tetragonal Cr₅B₃ (101) grown on TiSe₃ (001) (P2₁/m)
functional: ML-r2SCAN+rVV10
remark: this method failed a lab check
separation work: 2.56 J m⁻²

CaCrO₃ (Pm-3m), neutral O vacancy, O-rich conditions
functional: ML-r²SCAN
E_form: 2.15 eV

crystalline Zr3Nb on amorphous ZrO2
functional: ML-r²SCAN
remark: a learned potential made the glass; this method failed a lab check
gate electrode EWF: 3.60 eV

Ba2Cu4USe6 (P21/c), (110) surface, from the bulk band edges
functional: ML-r²SCAN
IP: 4.08 eV